Estimates, from a fitted model

The ML-estimated band gap energy associated with RbZnAsSe3 is 2.28 eV.